Predictions of a model fitted to DFT for materials that may not exist

Q: What does ML-r2SCAN+U on a learned potential's paths give for La hopping between interstitial positions in monoclinic lanthanum calcium oxide (LaCaO₃) in P2₁/c (ion charge: 3, path: the easiest)?
A: The migration barrier is 1.04 eV.

Task: estimate the ML-HSE06 on a learned potential's paths result for Bi hopping between interstitial positions in monoclinic bismuth gallium oxide (BiGaO₃) in C2/c (ion charge: 3, path: the easiest).
Answer: migration barrier 0.55 eV

Task: estimate the ML-HSE06 on a learned potential's paths result for Sn vacancy migration in rhombohedral ordered Sn₀.₅Ge₀.₅S in R3m (ion charge: 2, path: the easiest).
Answer: migration barrier 0.59 eV

Q: What does ML-HSE06 on a learned potential's paths give for Li vacancy migration in tetragonal lithium strontium lead oxide (Li₂SrPbO₄) in I4̄2m (ion charge: 2, path: the easiest)?
A: The migration barrier is 0.75 eV.

Q: What does ML-r2SCAN on a learned potential's paths give for Ga vacancy migration in rhombohedral gallium sulfide (Ga₂S₃) in R3̄c (ion charge: 3, path: the easiest)?
A: The migration barrier is 0.97 eV.

Q: What does ML-r2SCAN on a learned potential's paths give for La migration by the vacancy mechanism in LaCo2Si2 in I4/mmm (path: the easiest)?
A: The migration barrier is 3.02 eV.

Q: What does ML-r2SCAN on a learned potential's paths give for S vacancy migration in cubic cobalt sulfide (Co₁₆S₇) in I4̄3m (path: the easiest)?
A: The migration barrier is 1.59 eV.

Q: What does ML-r2SCAN on a learned potential's paths give for H vacancy migration in triclinic C₁₅H₁₂MoN₂O₆ in P1̄ (ion charge: 2, path: the easiest)?
A: The migration barrier is 0.85 eV.

Task: estimate the ML-r2SCAN+rVV10 on a learned potential's paths result for Cd migration by the interstitial mechanism in Mg2CdTe3 in Cc (charge: 2, path: the easiest).
Answer: migration barrier 0.47 eV

Task: estimate the ML-r2SCAN on a learned potential's paths result for In vacancy migration in tetragonal Ca₄Sc₅In₇Co intermetallic in P4/mmm (path: the easiest).
Answer: migration barrier 0.97 eV

Q: What does ML-HSE06 on a learned potential's paths give for Al migration by the vacancy mechanism in HgAl2Te4 in I-42m (charge: 2, path: the easiest)?
A: The migration barrier is 1.27 eV.

Task: estimate the ML-r2SCAN on a learned potential's paths result for N migration by the interstitial mechanism in InWN3 in Pna21 (charge: 2, path: the easiest).
Answer: migration barrier 0.97 eV